La$_{9}$Li$_{5}$O$_{19}$ (Fmm2, No. 42)
functional: ML-r2SCAN+U shifted to the HSE06 gap
α$_{dir}$(589 nm): 0.0 per μm

Y(OLi)2I (P21/m)
functional: ML-r2SCAN+rVV10 shifted to the HSE06 gap
α$_{dir}$(589 nm): 0.0 per μm

Sr$_{4}$AgBiTe$_{5}$Se (P4/mmm, No. 123)
functional: ML-r2SCAN+rVV10 shifted to the HSE06 gap
α$_{dir}$(589 nm): 26.8 per μm

Ba$_{2}$Sb$_{2}$O$_{7}$ (Imma, No. 74)
functional: ML-r2SCAN shifted to the HSE06 gap
α$_{dir}$(589 nm): 0.0 per μm

niobium oxytrifluoride (P4$_{2}$/mnm, No. 136)
functional: ML-r2SCAN+rVV10 shifted to the HSE06 gap
α$_{dir}$(589 nm): 0.0 per μm

Ba$_{2}$Ag$_{2}$SSeF$_{2}$ (P4mm, No. 99)
functional: ML-r2SCAN shifted to the HSE06 gap
α$_{dir}$(589 nm): 0.1 per μm

Rb$_{2}$PbTeO$_{6}$ (Pnn2, No. 34)
functional: ML-r2SCAN shifted to the HSE06 gap
α$_{dir}$(589 nm): 0.1 per μm

HoB3Cl12 (P3112)
functional: ML-r2SCAN+rVV10 shifted to the HSE06 gap
α$_{dir}$(589 nm): 0.0 per μm

La$_{2}$Se$_{2}$S (Pnma, No. 62)
functional: ML-r2SCAN+rVV10 shifted to the HSE06 gap
α$_{dir}$(589 nm): 1.0 per μm

cesium hexachlorobismuthate(III) (P4$_{2}$/m, No. 84)
functional: ML-r2SCAN shifted to the HSE06 gap + spin-orbit coupling
α$_{dir}$(589 nm): 0.0 per μm

CsRbBi2O4 (C2)
functional: ML-r2SCAN shifted to the HSE06 gap
α$_{dir}$(589 nm): 0.0 per μm

Ag$_{10}$Ge$_{4}$O$_{13}$ (P$\bar{1}$, No. 2)
functional: ML-r2SCAN shifted to the HSE06 gap
α$_{dir}$(589 nm): 3.6 per μm